Estimates from a network trained on simulations for materials that may not exist:

- trigonal In₂SrGeO₆ [No. 164]: ML-r2SCAN meta-GGA formation energy per atom -2.08 eV per atom
- monoclinic TiNp₂CeO₉ [No. 9]: ML-r²SCAN+U (remark: without LO-TO splitting) maximum zone-center phonon frequency (no LO-TO splitting) 763 cm-1
- ZnTe₀.₂₅Se₀.₇₅/In₀.₃₇₅Al₀.₁₈₇₅Ga₀.₄₃₇₅As₀.₆₈₇₅P₀.₃₁₂₅ heterostructure on InP(001): ML-HSE06 + SOC (remark: this method failed a lab check) conduction band discontinuity ΔEc (positive if higher in the second layer) -0.27 eV
- AlNi [Pm-3m], (310) surface: ML-r2SCAN meta-GGA ΔE_S* (r2SCAN) -2.23 eV